At the ML-r²SCAN+rVV10 level, the (210) surface of RbPaSeS2 (P4/mmm) shows a surface energy per unit area of 0.55 J/m². At the ML-r²SCAN level, Al5Pd10In4Sb(01-15) (No. 166) shows a surface energy per unit area of 1.06 J/m².